Estimates from a network trained on simulations for materials that may not exist (not calculations)

cubic PrN (100)/rhombohedral RbDyS2 (11-20) interface by ML-r2SCAN+rVV10 with HSE06 band edges (remark: 4f levels left out) -> valence band step from RbDyS2 to PrN 1.27 eV
Ba2Dy2O5 gate dielectric on 4H-SiC by ML-r2SCAN with hybrid band edges (remark: a learned potential made the glass; this method failed a lab check; 4f levels left out) -> conduction band offset (Ba2Dy2O5 relative to 4H-SiC) -0.31 eV
amorphous Si74B26 oxynitride with 30% N by ML-r2SCAN with HSE06's shift (remark: a learned potential made the glass; this method failed a lab check) -> estimated optical band gap (Tauc) 5.49 eV
As in Cu at 750 K by ML-DFT-r2SCAN -> free energy of solute segregation to grain boundaries -0.59 eV
LiYTa3As3O17 (space group I-42d) by ML-DFT-HSE06 -> estimated bandgap energy 5.13 eV
(100)-oriented orthorhombic La4O4Te3 surface (space group Amm2) by ML-DFT-r2SCAN -> γ_surf 0.65 J/m²
orthorhombic CaIn4Ni (space group Cmcm), neutral Ca vacancy (VCa), Ca-rich growth conditions by ML-DFT-r2SCAN -> ΔE_f 2.35 eV
GaTi2OTe2 (space group P4/mmm) by ML-DFT-r2SCAN -> bulk modulus 52 GPa
triclinic La4Mo3Nd4O24Te3 (space group P-1), neutral O vacancy (VO), O-rich growth conditions by ML-r2SCAN+U -> ΔE_f 3.45 eV
GaAs0.25Sb0.75/Al0.625Ga0.375As0.4375Sb0.5625 on InP(001) by ML-HSE06+SOC (remark: this method failed a lab check) -> valence band step from Al0.625Ga0.375As0.4375Sb0.5625 to GaAs0.25Sb0.75 0.47 eV
hexagonal Tc (0001) contact to tetragonal AgLaOS (001) by ML-r2SCAN+rVV10 with HSE06 band edges (remark: this method failed a lab check) -> n-SBH 1.02 eV
Ag alloyed with Sb (T = 900 K) by ML-DFT-r2SCAN -> free energy of solute segregation to grain boundaries -0.15 eV
amorphous Ge34S30Sb10Se26 by ML-r2SCAN+D3 (remark: a learned potential made the glass) -> estimated electronic band gap ignoring tail states 1.69 eV
amorphous La77Li16Si7 oxide by ML-r2SCAN+rVV10 (remark: a learned potential made the glass) -> density (d) 5.79 g/cm3
tetragonal La2O7Sc2Sr (space group P4_2/mnm) by ML-DFT-HSE06 -> electronic dielectric constant 4.04
β-Ga2O3 (100) with a MoN overlayer by ML-r2SCAN with HSE06 band edges (remark: this method failed a lab check) -> n-SBH 0.48 eV
orthorhombic Al3Y2Zn (space group Fmmm) by ML-DFT-r2SCAN -> bare plasma frequency ω_pl 4.07 eV
monoclinic ZrTe3 (001) contact to tetragonal SrS2 (100) by ML-r2SCAN+rVV10 with HSE06 band edges (remark: this method failed a lab check) -> n-SBH 2.23 eV
amorphous Mg0.72Lu0.28O0.582N0.372 by ML-r2SCAN+rVV10 (remark: a learned potential made the glass) -> density (d) 5.26 g/cm3
(001)-oriented orthorhombic S2Sc2Se surface (space group Immm), from the bulk band edges by ML-r2SCAN+rVV10 -> ionization potential 6.35 eV
CaF2 (111) with a Tl (0001) overlayer by ML-r2SCAN+rVV10 with HSE06 band edges -> n-SBH 3.21 eV
La2AgRu3 (space group Fmmm) by ML-DFT-r2SCAN -> bare plasma frequency ω_pl 3.06 eV
orthorhombic BaCl2 (001)/cubic Ge (100) interface, fit 2 by ML-r2SCAN+rVV10 with HSE06 band edges -> valence band step from Ge to BaCl2 -3.74 eV
cubic AgS2 (space group Pa-3) by ML-r2SCAN+rVV10 -> bulk modulus 73 GPa